formula & symmetry & functional & result \\
\hline
rhombohedral Sr$_2$CuTa & R3m & ML-r2SCAN+rVV10 & absorption cross section per particle volume (C$_{abs}$/V) for a small sphere immersed in water, 400 to 700 nm 32.5 μm²/μm³ \\
Y5In3 & I4/mcm & ML-r2SCAN & elastic tensor component C$_{66}$ 36.5 GPa \\
monoclinic Y$_4$AuGa$_2$Se & P2/m & ML-r2SCAN+rVV10 & lowest principal unscreened plasma frequency 2.31 eV \\
ZrSc7CoAg5Sn2 & P4/mmm & ML-r2SCAN & daylight transmittance of a 10 nm film 32.8 % \\